Surrogate-model predictions

With ML-estimated HSE06 hybrid DFT, we obtain for vanadium migration by the interstitial mechanism in Y3Al5O12 in Ia-3d (garnet, charge +2) a migration barrier of 1.15 eV.

Calculations on Si(i) with charge +2 in CaF2 (fluorite-type) with ML-HSE06 yield a migration barrier of 1.44 eV.